| Crystal | Method | Remark | E$_{form}$ [eV per atom] |
|---|---|---|---|
| a-K$_{29.6}$Si$_{20.6}$O$_{37.3}$N$_{12.4}$ | ML-r2SCAN+rVV10 | a learned potential made the glass | -2.1 |
| amorphous arsenic-antimony-tellurium-selenium (10 at.% As, 14 at.% Sb, 18 at.% Te and 58 at.% Se) | ML-r2SCAN+rVV10 | a learned potential made the glass | 0.0 |
| a-W$_{21.1}$Zn$_{3.7}$Al$_{3.4}$O$_{71.9}$ | ML-r2SCAN+rVV10 | a learned potential made the glass | -2.3 |
| amorphous Al33Zr26Sn22As19 oxide | ML-r2SCAN+rVV10 | a learned potential made the glass | -2.7 |